ML-HSEsol gives Mg2BiVO6 (#36) a predicted band gap of 4.42 eV. an ML model of an optimally tuned hybrid with spin-orbit coupling gives Ba5(BO3)3F (#62) a predicted band gap of 7.15 eV. ML-DFT-HSE06 gives KRbV2O2F8 (Pmm2) a predicted band gap of 5.17 eV. ML-DFT-HSE06 gives C12H19NO7 (#4) a predicted band gap of 5.79 eV. ML-DFT-HSE06 gives ordered Ca0.875Sr0.125Ge2O5 (#1) a predicted band gap of 4.69 eV. ML-DFT-HSE06 predicts that SrCd3Al8O16 (P63) has a predicted band gap of 4.66 eV. ML-DFT-HSE06 predicts that CsAgTiO3 (#12) has a predicted band gap of 3.92 eV. ML-DFT-HSE06 predicts that LiSr3GaAs2Te2 (#14) has a predicted band gap of 1.79 eV. ML-DFT-HSE06 gives AsBr3F6 (#2) a predicted band gap of 3.30 eV. ML-DFT-HSE06 gives MgGaAsO4 (#33) a predicted band gap of 4.83 eV. ML-DFT-HSE06 predicts that BaLu2CuO5 (Pnma) has a predicted band gap of 3.71 eV. ML-G0W0 with spin-orbit coupling gives CdSn2I6 (#185) a predicted band gap of 2.86 eV. ML-PBE0 predicts that MgCa3Sb8F40 (#8) has a predicted band gap of 6.38 eV. ML-DFT-HSE06 gives TlAgMn2Se2S2 (#119) a predicted band gap of 1.30 eV. ML-DFT-HSE06 gives CuCoV2O7 (#56) a predicted band gap of 2.39 eV. ML-DFT-HSE06 gives Tl2Mg3Te4 (#164) a predicted band gap of 1.23 eV. ML-DFT-HSE06 gives K3PaSiTe6Pb (#129) a predicted band gap of 1.35 eV. ML-DFT-HSE06 gives Ti2TaTe2 (#194) a predicted band gap of 0.00 eV. ML-DFT-HSE06 predicts that Be2Ga5P5Se2 (#31) has a predicted band gap of 2.20 eV. ML-DFT-HSE06 gives Sr2ZrGeO6 (Fm-3m) a predicted band gap of 5.96 eV. ML-DFT-HSE06 gives Ag3ZrBr8 (R-3m) a predicted band gap of 0.00 eV. ML-DD-RSH-CAM with spin-orbit coupling predicts that Al4Ag15B12AtO32 (#1) has a predicted band gap of 3.00 eV. ML-DFT-HSE06 predicts that AgSb7Te16F48 (#1) has a predicted band gap of 0.97 eV. ML-DD-r²SCANH gives K2Ca2(ThO3)3 (#38) a predicted band gap of 6.08 eV.